Estimated by a model fitted to DFT

Compound	Space group	System	Method	Migration barrier [eV]
rutile GeO2	-	interstitial Fe diffusion, doubly positive	ML-r²SCAN	0.81
HfSiO4	I41/amd	N migration by the interstitial mechanism, zircon-type, charge +1	ML-estimated r²SCAN	1.87
4H-SiC	-	V_C-mediated Mo_C diffusion, singly negative	ML-HSE06	4.23